Estimated by a model fitted to DFT

crystal  functional  remark  result
cubic TiN(100)/hexagonal NiAs(10-11) interface  estimated r²SCAN+rVV10  -  ideal work of separation (W_sep) 1.89 J m⁻²
hexagonal NbB2(10-11)/tetragonal HfO2(100) interface  estimated r²SCAN+rVV10  this method failed a lab check: work of separation  ideal work of separation (W_sep) 1.57 J m⁻²
I4/mmm Pa(110) on Fm-3m K2Te(111)  estimated r²SCAN+rVV10  this method failed a lab check: work of separation  ideal work of separation (W_sep) 0.74 J m⁻²
cubic AlAs(110)/orthorhombic LaGaO3(001) interface  estimated r²SCAN+rVV10  -  ideal work of separation (W_sep) 2 J m⁻²
hexagonal Mg(0001)/orthorhombic AuSn4(010) interface  estimated r²SCAN+rVV10  -  ideal work of separation (W_sep) 1.14 J m⁻²
NiAl(110)/LiYF4(101) interface  estimated r²SCAN+rVV10  this method failed a lab check: a work of adhesion's change between two substrates  separation work 0.47 J m⁻²
Pmc21 ScAlN2(100) [wurtzite (11-20)] on Pnma TcP3(100)  estimated r²SCAN+rVV10  -  ideal work of separation (W_sep) 2.01 J m⁻²
A-type Nd2O3(0001)/cubic Li2S(111) interface  estimated r²SCAN+rVV10  -  ideal work of separation (W_sep) 1.37 J m⁻²
trigonal Ta2C(0001)/orthorhombic KCuO2(010) interface  estimated r²SCAN+rVV10  this method failed a lab check: work of separation  ideal work of separation (W_sep) 0.37 J m⁻²
cubic TaN(100)/cubic YbHg(110) interface  estimated r²SCAN+rVV10  -  ideal work of separation (W_sep) 1.76 J m⁻²
trigonal Ni2In3(10-10)/orthorhombic TlF(100) interface  estimated r²SCAN+rVV10  this method failed a lab check: work of separation  ideal work of separation (W_sep) 0.56 J m⁻²
orthorhombic Sr2Ta2O7(010)/cubic K2PtCl6(110) interface  estimated r²SCAN+rVV10  -  ideal work of separation (W_sep) 0.3 J m⁻²
P63/mmc PtSb(10-11) on C2/m BiSe2(10-1)  estimated r²SCAN+rVV10  this method failed a lab check: work of separation  ideal work of separation (W_sep) 1.38 J m⁻²
cubic LuS(100)/hexagonal TaB2(10-11) interface  estimated r²SCAN+rVV10  -  ideal work of separation (W_sep) 1.85 J m⁻²
hexagonal NbSe2(0001)/tetragonal LaOBr(001) interface  estimated r²SCAN+rVV10  this method failed a lab check: work of separation  ideal work of separation (W_sep) 0.22 J m⁻²
Pm-3m VTc(110) on Fd-3m ZrMo2(110)  estimated r²SCAN+rVV10  -  ideal work of separation (W_sep) 5 J m⁻²